Surrogate-model predictions

hafnium(0001)/lanthanum gallate (120) interface / ML-predicted r2SCAN+rVV10 (remark: this method failed a lab check: a work of adhesion's change between two substrates) / interface separation energy: 2.94 J m-2
P6/mmm CoSn(202̄1) with a R3̄ Pd₂₀Te₇(112̄0) overlayer / ML-predicted r2SCAN+rVV10 / work of separation per unit area: 2.39 J m-2
P6₃/mmc potassium bismuthide (101̄0) with an I4₁/amd tin(110) overlayer / ML-predicted r2SCAN+rVV10 (remark: this method failed a lab check: work of separation) / work of separation per unit area: 0.69 J m-2
Fm3̄m lead sulfide (110) with a Fm3̄m titanium nitride (100) overlayer / ML-predicted r2SCAN+rVV10 (remark: this method failed a lab check: work of separation) / work of separation per unit area: 0.91 J m-2
P4̄3m copper vanadium selenide (110) with a P6̄m2 molybdenum phosphide (0001) overlayer / ML-predicted r2SCAN+rVV10 (remark: this method failed a lab check: work of separation) / work of separation per unit area: 2.14 J m-2
P6/mmm magnesium diboride (101̄1) with an I4̄2m V₃S(100) overlayer / ML-predicted r2SCAN+rVV10 / work of separation per unit area: 3.28 J m-2
Fddd titanium digermanide (010) with a Pnma cobalt monoboride (001) overlayer / ML-predicted r2SCAN+rVV10 / work of separation per unit area: 3.33 J m-2
chromium(110)/divanadium carbide (111) interface / ML-predicted r2SCAN+rVV10 (remark: this method has passed no lab check, and failed one on pairs that react) / interface separation energy: 3.62 J m-2
Pm-3m PrHg(110) on P213 RuSi(110) / ML-predicted r2SCAN+rVV10 (remark: this method failed a lab check: work of separation) / work of separation per unit area: 2.83 J m-2
P4/nmm lead chlorofluoride (001) with a F4̄3m copper(I) iodide (110) overlayer / ML-predicted r2SCAN+rVV10 / work of separation per unit area: 0.22 J m-2
F4̄3m cadmium sulfide (100) with a Fm3̄m sodium selenide (111) overlayer / ML-predicted r2SCAN+rVV10 / work of separation per unit area: 0.75 J m-2
Fm3̄m magnesium silicide (111) with a Fm3̄m rhodium(100) overlayer / ML-predicted r2SCAN+rVV10 (remark: this method failed a lab check: work of separation) / work of separation per unit area: 3.49 J m-2
Pm-3m LaSn3(111) on R-3m KErS2(0001) / ML-predicted r2SCAN+rVV10 (remark: this method failed a lab check: work of separation) / work of separation per unit area: 0.28 J m-2
P63/m Nb3Se4(10-10) on Fm-3m RbBr(100) / ML-predicted r2SCAN+rVV10 (remark: this method failed a lab check: work of separation) / work of separation per unit area: 0.46 J m-2
Pm-3m TlCl(110) on F-43m AlSb(110) / ML-predicted r2SCAN+rVV10 / work of separation per unit area: 0.38 J m-2
I4/m Ti₄O₅(001) with a P6₃/mmc nickel antimonide (0001) overlayer / ML-predicted r2SCAN+rVV10 / work of separation per unit area: 2.35 J m-2
R3̄m boron suboxide (011̄2) with a Pm3̄m HoHg(110) overlayer / ML-predicted r2SCAN+rVV10 (remark: this method failed a lab check: work of separation) / work of separation per unit area: 3.06 J m-2
Amm2 barium titanate (010) with a P4₁32 Ta₃Al₂C(110) overlayer / ML-predicted r2SCAN+rVV10 (remark: this method failed a lab check: work of separation) / work of separation per unit area: 2.02 J m-2
P6/mmm TiB2(10-11) on I41/amd Sn(110) / ML-predicted r2SCAN+rVV10 / work of separation per unit area: 1.99 J m-2
Fd-3m PrPt2(100) on P21/c Pb2O3(10-1) / ML-predicted r2SCAN+rVV10 (remark: this method failed a lab check: work of separation) / work of separation per unit area: 3.33 J m-2
lanthanum(111)/titanium carbide (001) interface / ML-predicted r2SCAN+rVV10 (remark: this method has passed no lab check, and failed one on pairs that react) / interface separation energy: 2.32 J m-2
NiAl(110) on MgB-ended MgB2(10−14) (aluminium diboride structure) / ML-predicted r2SCAN+rVV10 (remark: this method has passed no lab check, and failed one on pairs that react) / interface separation energy: 2.3 J m-2
Pm3̄n tungsten(110) with a P6₃/mmc nickel arsenide (101̄0) overlayer / ML-predicted r2SCAN+rVV10 / work of separation per unit area: 4.3 J m-2
Fm3̄m copper(110) with a P4₂/mnm tantalum dioxide (110) overlayer / ML-predicted r2SCAN+rVV10 / work of separation per unit area: 1.29 J m-2
P6₃/mmc hafnium(101̄0) with a R3̄m antimony(011̄5) overlayer / ML-predicted r2SCAN+rVV10 / work of separation per unit area: 2.48 J m-2
I4̄2d silica(100) with a Fd3̄m NdMg₂(110) overlayer / ML-predicted r2SCAN+rVV10 (remark: this method failed a lab check: work of separation) / work of separation per unit area: 2.76 J m-2
P2₁2₁2₁ barium germanate (001) with a R3̄m bismuth(0001) overlayer / ML-predicted r2SCAN+rVV10 (remark: this method failed a lab check: work of separation) / work of separation per unit area: 0.3 J m-2
Fm3̄m rubidium sulfide (110) with a Pm3̄m TmIn₃(110) overlayer / ML-predicted r2SCAN+rVV10 (remark: this method failed a lab check: work of separation) / work of separation per unit area: 0.76 J m-2
Pm3̄m Ni₃Ge(110) with a P6₃/mmc osmium(0001) overlayer / ML-predicted r2SCAN+rVV10 / work of separation per unit area: 4.85 J m-2
P6₃/mmc ZrNi₃(0001) with a Fm3̄m cobalt(111) overlayer / ML-predicted r2SCAN+rVV10 / work of separation per unit area: 4.11 J m-2
Pnma Nb2C(100) on Fm-3m BaTe(100) / ML-predicted r2SCAN+rVV10 (remark: this method failed a lab check: work of separation) / work of separation per unit area: 1.58 J m-2
titanium aluminide (101)/tin dioxide (101) interface / ML-predicted r2SCAN+rVV10 (remark: this method failed a lab check: a work of adhesion's change between two substrates) / interface separation energy: 4.56 J m-2